Neural-network predictions for real and hypothetical materials:

| compound | space group | case | method | remark | (0/-) defect level above the top of the valence band [eV] |
|---|---|---|---|---|---|
| CuGa2AsS2 | I-4m2 | Mg on Ga's site | ML-r2SCAN with HSE06 band edges | further charges may be stable | 0.06 |
| YCuOSe | #129 | yttrium-on-copper antisite defect | ML-HSE06 | further charges may be stable | 2.09 |
| BaGa(BO3)F2 | #176 | potassium substituting for barium | ML-r2SCAN with HSE06 band edges | further charges may be stable | 1.50 |
| Ag2SO3 | #14 | fluorine substituting for sulfur | ML-HSE06 | further charges may be stable | 1.12 |
| ZnCN2 | I-42d | N vacancy | ML-HSE06 | further charges may be stable | 3.45 |
| Ra3Sr3Hf4O14 | #62 | niobium substituting for hafnium | ML-r2SCAN with HSE06 band edges | further charges may be stable | 4.47 |
| Sr2Ca4B5HPd6O26 | #14 | bismuth substituting for hydrogen | ML-HSE06 | further charges may be stable | 2.14 |
| Cu2Al2Te3S | #5 | vacancy on the copper sublattice | ML-DD-RSH-CAM | further charges may be stable | 0.05 |
| BaCaGe | #62 | germanium self-interstitial | ML-r2SCAN with HSE06 band edges | further charges may be stable | 0.54 |
| Zn2Si2As3P | #5 | aluminum substituting for silicon | ML-HSE06 | further charges may be stable | 0.03 |
| Ca2TiO4 | #14 | vacancy on the oxygen sublattice | ML-HSE06 | further charges may be stable | 5.46 |
| chalcopyrite MgSnSb2 | - | oxygen substituting for antimony | ML-HSE06 | further charges may be stable | 0.37 |